Estimated by a model fitted to DFT

ML-estimated HSE06 gives Al on Ti's site next to W on Ti's site in rutile TiO2 a neutral binding energy of 2.9 eV.
surrogate HSE06 predicts that the F_i-K_i pair in α-quartz SiO2 has a binding energy for all-neutral constituents of 6.95 eV.
estimated HSE06 predicts that a complex of P substituting for Y and the V_O defect at nearest-neighbour separation in bixbyite Y2O3 has an association energy for P_Y(-4) + v_O(0) → P_Y–v_O(-4) of 1.83 eV.
surrogate HSE06 predicts that substitutional Sn on the Si sublattice beside B substituting for Si in β-Si3N4 has a binding energy for E_F pinned at mid-gap of 0.23 eV.
ML-estimated HSE06 predicts that a nearest-neighbor pair of a Fe_i interstitial and substitutional O on the C sublattice in cubic diamond (C) has a binding energy for O_C(0) + Fe_i(0) → O_C–Fe_i(0) of 4.48 eV.
estimated HSE06 gives a complex of an In atom occupying an Al site and Ti replacing an Al atom in wurtzite AlN (space group P63mc) a E_B (neutral) of 0.03 eV.
ML-estimated HSE06 gives Br in interstitial configuration [+1] in BAs (space group F-43m) (zinc-blende) a diffusion barrier of 1.66 eV.
surrogate r2SCAN predicts that F_C bound to a nearest-neighbour C vacancy in TaC (rock-salt) has a long-range migration barrier of 2.95 eV.
surrogate HSE06 gives the K_Cu-Mg_Cu pair in cuprite Cu2O (remark: shallow levels aren't counted) a thermodynamic charge transition level (+1/0) from the valence band of 1.78 eV.
ML-predicted HSE06 gives a complex of Nb at a La site and O replacing a La atom in hexagonal La2O3 (remark: shallow levels aren't counted) a transition level for -4/-5 relative to the VBM of 4.44 eV.
ML-predicted HSE06 predicts that interstitial Sn in the +4 charge state in LaAlO3 (rhombohedral) has a long-range migration barrier of 2.12 eV.
estimated HSE06 gives a nearest-neighbor pair of an extra, interstitial Ni atom and Si substituting for Ga in β-Ga2O3 (space group C2/m) a complex binding energy for total charge +1 of 0.02 eV.
surrogate HSE06 predicts that a complex of Sr substituting for In and a Zr atom occupying an In site in c-In2O3 has a binding energy (positive if they attract) (Sr_In(-1) + Zr_In(+1) → Sr_In–Zr_In(0)) of 0.54 eV.
ML-estimated HSE06 gives As on O's site next to Nb on Al's site in theta-Al2O3 (remark: shallow levels aren't counted) a transition level above valence band (0/-1) of 5.05 eV.
surrogate HSE06 predicts that the nearest-neighbour pair of substitutional W on the Si site and the Ga-on-O substitution in ZrSiO4 (space group I41/amd) has a stabilization energy of the pair in Ga_O(-1) + W_Si(0) → Ga_O–W_Si(-1) of 1.8 eV.
estimated HSE06 gives Mg on the Zr site paired with an extra, interstitial Ni atom in monoclinic ZrO2 a neutral binding energy of 4.42 eV.